These calculated values have been blurred a little, so none is exact

compound & symmetry & case & theory & remark & result \\
\hline
theta-aluminum(III) oxide & - & aluminum–oxygen divacancy (VAl–VO) & approximate HSE06 & v_Al(-3) may not be converged & pair binding energy (V_Al³⁻ + V_O⁰ ⇌ (V_Al–V_O)³⁻, energy cost of separating the pair) 0.67 eV \\
4H-SiC & P63mc & Mg on Si's site next to P on Si's site & approximate HSE06 & - & pair binding energy (Mg_Si⁰ + P_Si¹⁺ ⇌ (Mg_Si–P_Si)¹⁺, energy cost of separating the pair) 0.01 eV \\